These calculated values have been blurred a little, so none is exact.

The predicted shift of the VBO and CBO (AlN − GaN) for the Sc-on-Al or Sc-on-Ga substitutional defect at the interface of AlN on (0001) GaN (0.71×10¹⁴ per cm²), using approximate r2SCAN, is 0.0 eV.
For Bi in place of Ge or Si at the interface of Si0.5Ge0.5 on Si(001) (1.69×10¹⁴ per cm²) (remark: the alloy is an ordered stand-in), the interface segregation energy with respect to a bulk-like site in Si0.5Ge0.5 expected from approximate r2SCAN is 0.00 eV.
For N in place of Ge or Si at the interface of Si0.75Ge0.25 on Si(110) (1.19×10¹⁴ per cm²) (remark: another sort of site lies lower; the alloy is an ordered stand-in), approximate HSE06 gives the interface segregation energy with respect to a bulk-like site in Si0.75Ge0.25 as about -0.02 eV.
The approximate r2SCAN maximum saddle-point energy of jumps in which the solute moves for Ag migration by the vacancy mechanism in Ni (Fm-3m, fcc, on Ni's site, paired with a vacancy of Ni) is 0.9 eV.
Approximate HSE06 with spin–orbit coupling predicts the conduction-band offset (second layer minus the first layer) for Si0.375Ge0.625/Ge on Si(110) to be about 0.1 eV.
For the carbon–germanium complex (C_N–Ge_Al) in Al1 N1, the binding energy of the complex (positive = bound) for C_N (q = -1) + Ge_Al (q = -1) ⇌ (C_N–Ge_Al) (q = -2) expected from approximate r2SCAN is 0.26 eV.
